Machine-learning estimates, not calculations

InGaZnO4 (space group P2/m), complex of I on the O site and a W atom occupying an In site, an ordered alloy by ML-estimated HSE06 -> stabilization energy of the pair in I_O(+1) + W_In(+1) + e⁻ → I_O–W_In(+1) -0.1 eV
monoclinic HfO2, S on O's site next to interstitial K by surrogate HSE06 -> binding energy evaluated at the host's own trapped hole's level -1.71 eV
ZB InP, Zn atom occupying an In site beside Li replacing an In atom by ML-estimated HSE06 (remark: shallow levels aren't counted) -> transition level for -1/-2 relative to the VBM 0.52 eV
monoclinic Ga2O3, substitutional C on the O site adjacent to an extra Cl atom between lattice sites by ML-predicted HSE06 -> binding energy (positive if they attract) (C_O(0) + Cl_i(+1) → C_O–Cl_i(+1)) 1.37 eV
HfZrO4 (space group Pc), complex of a vacant Hf site and an extra, interstitial F atom, an ordered alloy by ML-estimated HSE06 -> energy gain upon v_Hf(-2) + F_i(-1) → v_Hf–F_i(-3) 1.53 eV
4H-SiC (space group No. 186), complex formed by vanadium substituting for C and Li in an interstitial position by surrogate HSE06 -> association energy (positive if bound) for vanadium_C^{×} + Li_i^{•} → (vanadium_C-Li_i)^{•} 0.72 eV
alpha-quartz SiO2 (space group P3221), nearest-neighbor pair of a vacant silicon site and aluminum substituting for silicon by surrogate HSE06 -> neutral binding energy 1.82 eV
diamond cubic Si (space group Fd-3m), interstitial Na next to interstitial vanadium (V, which isn't a vacancy) by ML-predicted DFT-HSE06 (remark: shallow levels aren't counted) -> trap level E$_{t}$ − E$_{v}$ (+1/+2) 0.57 eV
monoclinic ZrO2, nearest-neighbour configuration of Hf substituting for Zr and an extra Fe atom between lattice sites by surrogate HSE06 -> binding energy (positive if they attract) (between neutral defects) 0.04 eV
BN (space group P63/mmc), Pt in interstitial configuration carrying total charge +2, hexagonal by estimated r2SCAN -> hopping barrier for long-range diffusion 0.59 eV
rhombohedral LaAlO3, substitutional beryllium on the lanthanum sublattice next to an In_Al substitution by surrogate HSE06 (remark: shallow levels aren't counted) -> location of ε(-1/-3) above the valence band edge 5.16 eV
quartz-type GeO2, Cl on O's site next to Ga on O's site by ML-predicted HSE06 (remark: shallow levels aren't counted) -> E_C − ε(+4/+2) 3.9 eV
wurtzite GaN, interstitial Ga next to interstitial O by estimated HSE06 -> binding energy of the -1 complex 1.94 eV
wurtzite BeO, N interstitial in the +1 charge state by estimated HSE06 -> activation energy for migration 2.45 eV
bulk 2H-MoS2, nearest-neighbor pair of interstitial iron and a W_Mo substitution by surrogate HSE06 -> neutral complex dissociation energy -0.05 eV
α-Al2O3, Sc on Al's site next to Ti on Al's site by ML-HSE06 -> energy gain upon Sc_Al(0) + Ti_Al(+1) → Sc_Al–Ti_Al(+1) 0.13 eV
rutile TiO2, +1 state of P(O) diffusing via V(O) by ML-HSE06 -> migration energy 1.86 eV
wurtzite AlN (space group P63mc), Ge_Al-N_Al pair by ML-HSE06 -> complex binding energy, Ge_Al(+1) + N_Al(+2) → Ge_Al–N_Al(+3) -0.88 eV
In0.5Ga0.5As, with In and Ga in alternate (001) planes (the real alloy is mostly random), 0 state of W in interstitial configuration by ML-estimated r2SCAN -> energy barrier for diffusion (excluding formation) 0.79 eV
diamond (C), nearest-neighbour configuration of an extra C atom between lattice sites and one Na atom in an interstitial position by estimated HSE06 (remark: shallow levels aren't counted) -> position of the +1/0 level above the VBM 2.4 eV
Y2O3, Y-site Sr with an adjacent Y vacancy carrying total charge -4, bixbyite by ML-estimated r2SCAN -> kinetic barrier to long-range diffusion 2.62 eV
MgO (space group Fm-3m), 1NN complex of interstitial Cr with the V_O defect by ML-predicted HSE06 -> binding energy (positive if they attract) (v_O(+1) + Cr_i(+2) → v_O–Cr_i(+3)) -0.09 eV
bulk 2H-WSe2, Sc substituting for W next to a vacant Se site by ML-estimated HSE06 (remark: shallow levels aren't counted) -> (+1/0) level measured from the valence band maximum 0.29 eV